Machine-learning estimates, not calculations

At the surrogate HSE06 level, W on Hf's site next to interstitial Fe in monoclinic HfO2 [P21/c] shows a binding energy with pair and constituents neutral of 0.42 eV.

According to ML-predicted HSE06, Se replacing a Si atom beside C substituting for Si in 3C-SiC has a fixed-charge binding energy (q = +1) of 0.36 eV.

According to surrogate HSE06, a nearest-neighbor pair of an extra, interstitial Fe atom and Zr at an Al site in zinc-blende AlAs [F-43m] has a complex binding energy with E_F at the valence band's top of -0.31 eV.

According to estimated HSE06, the Ta_Zr substitutional defect with substitutional Al on the Zr site as its nearest neighbour in monoclinic ZrO2 has a complex binding energy for total charge 0 of 0.34 eV.

According to surrogate HSE06, a single Mg atom replacing Al immediately neighbouring Sn at a site normally held by Al in alpha-Al2O3 [R-3c] has a complex binding energy for total charge +1 of 0.15 eV.

According to ML-estimated HSE06, a complex of an As_O substitution and Ga in place of one Ge atom in hexagonal GeO2 has a pair binding energy for a Fermi level at mid-gap of 1.38 eV.

At the ML-predicted HSE06 level, La on In's site next to P on O's site in InGaZnO4 [P2/m] (an ordered alloy) shows an association energy for La_In(0) + P_O(+5) → La_In–P_O(+5) of 0.2 eV.

According to ML-estimated HSE06, a vacancy on the N sublattice and substitutional Be on the Si site on neighbouring sites in orthorhombic Si2N2O has a binding energy at E_F = the conduction band's bottom of -1.71 eV.

According to ML-estimated HSE06, the C_Ga-Mo_Ga complex in zinc-blende GaAs has a binding energy of the +1 complex of 0.22 eV.

At the ML-HSE06 level, a complex of a single Li interstitial and I occupying one C site at nearest-neighbour separation in diamond shows a binding energy (positive if they attract) (I_C(+1) + Li_i(+1) → I_C–Li_i(+2)) of 0.67 eV.

At the ML-predicted HSE06 level, a single Li interstitial with one Sn atom in place of a host Ga atom as its nearest neighbour in wurtzite GaN shows a binding energy of the pair in charge state +2 of -0.45 eV.

At the estimated HSE06 level, the Ga_i-Ga_i pair in β-Ga2O3 shows a stabilization energy of the pair in Ga_i(+1) + Ga_i(+1) + 2 e⁻ → Ga_i–Ga_i(0) of 0.69 eV.